These calculated values have been blurred a little, so none is exact.

The value we adopt for the approximate DFT (r2SCAN) energy of the lowest-lying structure found with net charge -1 and pair distance 4.01 Å, referenced to the closest pair of the Al_In-N_O complex in bixbyite In2O3 is -0.18 eV.
Our approximate DFT (r2SCAN) estimate of the activation barrier for 3D migration (upper bound) for diffusion of interstitial Pt in wurtzite AlN (P63mc, no. 186, neutral) is about 1.86 eV.
With exchange and correlation described by approximate r2SCAN+rVV10 with HSE06 band edges, the barrier height for holes going from SiC to Sb2Te3 for a film of SiC(110) (F-43m) on Sb2Te3(0001) is about -0.52 eV.
Within the approximate r2SCAN+rVV10 with HSE06 band edges approximation, the barrier height for holes going from WSeS to MoSeTe for the 2D heterostructure MoSeTe/WSeS (remark: this method failed a lab check: barrier for holes) takes the value -1.16 eV.
Evaluating the barrier height for electrons going from CdI2 to In2Se3-tet for the 2D heterostructure In2Se3-tet/CdI2 with approximate r2SCAN+rVV10 with HSE06 band edges gives about -0.2 eV.
Here the energy of the lowest-lying structure found with net charge -1 and pair distance 4.94 Å, referenced to the closest pair for the N_O-Ti_Zr complex in m-ZrO2 is given by approximate DFT (r2SCAN) as about 0.0 eV.
Note on the 2D heterostructure MoxW1−xS2 (x = 0.75)/WSSe: barrier height for electrons going from WSSe to Mo0.75W0.25S2 with approximate r2SCAN+rVV10 with HSE06 band edges is about -0.6 eV.
For reference, the approximate DFT (r2SCAN) change in ΔE_v and ΔE_c (Si0.5Ge0.5 − Ge) for Sn_Ge or Sn_Si at the Si0.5Ge0.5/Ge(001) heterointerface (0.78×10¹⁴ per cm²) (remark: the alloy is an ordered stand-in) is about 0.00 eV.
We consider the Ga_Hf-Y_Zr complex in HfZrO4 (Pc, no. 7, an ordered alloy) (remark: Ga_Hf–Y_Zr(-4) can rearrange into a lower defect; some electrons of Ga_Hf–Y_Zr(-4) may be the host's own; the host may rearrange around Ga_Hf–Y_Zr(-4); some electrons of Ga_Hf(-3) may be the host's own; the host may rearrange around Ga_Hf(-3)), for which the approximate PBE0 complex binding energy (Ga_Hf′′′ + Y_Zr′ → (Ga_Hf–Y_Zr)′′′′, energy cost of separating the pair) is about -0.61 eV.
Property: complex binding energy (Fermi energy at the conduction band edge, energy cost of separating the pair); system: Zn on Al's site next to Zr on Al's site in wurtzite AlN (P63mc); approximate hybrid DFT (HSE06) value: about -0.12 eV.
Approximate r2SCAN+rVV10 with HSE06 band edges puts the barrier height for holes going from In2Se3-oct to PtSSe for the 2D heterostructure PtSSe/In2Se3-oct (remark: this method failed a lab check: barrier for holes) at -0.6 eV.
Approximate HSE06 with spin–orbit coupling puts the change in electron Schottky barrier height for a-Ti0.33(Si,Ge)0.67/Si0.5Ge0.5 contact sample #2 with Sb_Ge at film site #1 (1 Ti + 4 Ge coordination) at -0.18 eV.
The approximate DFT (r2SCAN) result for the monovacancy formation energy of vacancy-mediated vanadium diffusion on the Ag sublattice in fcc Ag (Fm-3m, no. 225) is about 1.2 eV.
The predicted (+3/+1) transition level above the valence band for Vac_As in zinc-blende AlAs (F-43m, no. 216), using approximate hybrid DFT (HSE06), is 0.6 eV.
Result for Zr migration by the vacancy mechanism in SnO2 (P42/mnm, rutile, on Sn's site, paired with a vacancy of Sn, charge -4), approximate DFT (r2SCAN) level, energy barrier for three-dimensional migration: about 3.54 eV.
In approximate HSE06 with spin–orbit coupling, the barrier height for electrons going from Al0.25Ga0.75Sb to InP0.6875Sb0.3125 associated with the interface of AlxGa1−xSb (x = 0.25) with InP1−xSbx (x = 0.3125), coherently strained to (001)-oriented GaSb is -0.6 eV.
With exchange and correlation described by approximate hybrid DFT (HSE06), the (+1/0) donor level below the conduction band for C on O's site next to Hf on Al's site in alpha-Al2O3 (R-3c) is 5.05 eV.
Approximate DFT (r2SCAN) | the Ge/Si0.25Ge0.75(001) heterojunction with Na incorporated interstitially at the interface (1.59×10¹⁴ per cm²) (remark: the alloy is an ordered stand-in) | ΔE_seg (Si0.25Ge0.75 bulk → interface) | 0.02 eV
